Output of a DFT surrogate for real and hypothetical materials (not calculations)

Compound	Symmetry	Method	Surface energy per unit area [J m⁻²]
In₃BiSe₆(012) surface	P-1	ML-r2SCAN+rVV10	0.36
MgHf₂Ir₂(100) surface	P4/mbm	ML-PBEsol	1.86